According to ML-DFT-r2SCAN, Ba2Pt4Ga3Si [P-4m2] has a formation enthalpy of -0.85 eV/atom.
According to ML-HSE06+SOC, the In0.4375Ga0.5625Sb/In0.625Al0.375Sb heterojunction, (001) orientation, at the in-plane lattice constant of In0.6875Al0.3125Sb (remark: this method failed a lab check) has a conduction band offset (In0.625Al0.375Sb relative to In0.4375Ga0.5625Sb) of 0.48 eV.
According to ML-r2SCAN+rVV10, Sn3N2 [R3m] has an incompressibility of 45.6 GPa.
At the ML-r2SCAN+rVV10 level, the (10-11) facet of Ge2O6Zr [P-31m] shows an ionization potential (IP) of 7.49 eV.
At the ML-DFT-r2SCAN level, a PtSi/Ge(100) Schottky contact shows an interfacial energy of 0.66 J m⁻².
At the ML-r2SCAN+rVV10 with HSE06 band edges level, TiN(001) deposited on SnO2-terminated cubic perovskite-type BaSnO3(001) shows a Schottky barrier to the conduction band of -0.70 eV.
At the ML-DFT-r2SCAN level, As4Be2GeSn [I-4] shows a low-frequency dielectric constant of 12.8.
At the ML model of a dielectric-dependent hybrid+SOC level, the PbHf0.25Ge0.75O3/LaAlO3 heterojunction, (001) orientation, at the in-plane lattice constant of NdGaO3 (remark: this method failed a lab check) shows a valence band offset (PbHf0.25Ge0.75O3 relative to LaAlO3) of 0.84 eV.
At the ML-r2SCAN+rVV10 level, non-crystalline Si0.65Y0.35O0.73N0.73 (remark: a learned potential made the glass) shows a density ρ of 3.79 g/cm^3.
According to ML-DFT-r2SCAN, HfSnO4 [Pbcn] (at 300 K) has an isotopically pure lattice thermal conductivity of 13.9 W/m·K.
According to ML-r2SCAN+rVV10, the (010) facet of Ge6Ni23Se4 [C222] has a work function φ of 4.66 eV.
According to ML-r2SCAN+rVV10, AcIn2Ir2 [R3] has a plasma energy of 2.91 eV.
According to ML-r2SCAN+rVV10, K(110) deposited on HfO2(100) (polar orthorhombic hafnia type) (remark: this method failed a lab check) has an interface separation energy of 0.59 J m⁻².
According to ML-HSE06 on a learned potential's paths, Cd_i migration in cadmium silicon diphosphide (CdSiP2) [I-42d] (ion charge: 2, path: the easiest) has a migration barrier of 0.18 eV.
According to ML-r2SCAN with HSE06 band edges, tin on the indium site in calcium ferrite-type strontium indium oxide (remark: further charges may be stable) has a trap level Et − Ev (1+/0) of 3.45 eV.
According to ML-BEEF-vdW, on RPBE's structures, the (01-12) facet of Hf3Ru8Sc5 [R-3m] has an energy of adsorption Ead of oxygen at the BEEF-vdW level of -2.00 eV.
According to ML-DFT-r2SCAN, AgBiCa2O6 [P21/m] has a hole eff. mass of 2.86 m0.
According to ML-DFT-r2SCAN, Ca2Ge2Na2O11Zr [Pnma] (300 K) has an isotopically pure lattice thermal conductivity of 1.77 W/m·K.
At the ML-DFT-r2SCAN level, a neutral ruthenium vacancy in Ba4La2O12RuSb [C2/m] (Ru-rich growth conditions) shows an energy of formation of 9.75 eV.
At the ML model of a learned potential level, amorphous Si50Sc29Mg21 oxide shows a density ρ of 2.83 g/cm^3.
At the ML-DFT-r2SCAN level, As3Cs5Li2Sb2Si2 [Pna21] (temperature: 300) shows a directionally averaged lattice thermal conductivity κl at room temperature for a monoisotopic composition (Peierls–Boltzmann equation, r2SCAN) of 0.316 W/m·K.
According to ML-DFT-r2SCAN, Ba4Ca4H24K5Rb3 [R3m] has a r2SCAN electronic dielectric constant of 3.16.
According to ML-DFT-r2SCAN, GaHgNa3S8SiZn2 [P2] has a directionally averaged lattice thermal conductivity κl at room temperature for a monoisotopic composition (Peierls–Boltzmann equation, r2SCAN) of 0.94 W/m·K.
At the ML-r2SCAN+rVV10 with HSE06 band edges level, Ti(10-11)/1L GaS (remark: this method failed a lab check) shows a Schottky barrier to the conduction band of 1.70 eV.